Properties predicted by machine learning (not calculations):

Calculations on (W,Zr)O_x-inserted amorphous SiO2/HfO2 at a cation dose of 10.9×10¹⁴ cm⁻² (50% W, 50% Zr) with ML-DFT (r2SCAN) (remark: a learned potential made the glass; this method failed a lab check; the HfO2 is largely crystalline) yield a Vth change of -0.150 V.
With ML-DFT (r2SCAN), we obtain for a-SiO2/a-HfO2 (oxide layer: 50% Ag + 50% Tm) (remark: a learned potential made the glass; this method failed a lab check; the HfO2 is largely crystalline) a Vth change of -0.814 V.